ML estimates (not calculations).

an ML model of the study of adsorption in HSE06+D4 (starting from r2SCAN's structures) gives an Al4InCoZr(1 0 3) slab (P4/mmm) an adsorption energy of H by HSE06+D4 of -0.8 eV. ML-BEEF-vdW, on RPBE's structures predicts that a CdAu2Th2(2 0 1) slab (P4/mbm) has an adsorption energy of H by BEEF-vdW of -0.6 eV. ML-r²SCAN gives the (131) surface of CaNiSb3 (Cmmm) an adsorption energy of CO by r2SCAN of -1.5 eV. ML-r²SCAN predicts that a MgRuDy(0 0 1) slab (Pnma) has an adsorption energy of S by r2SCAN of -3.0 eV.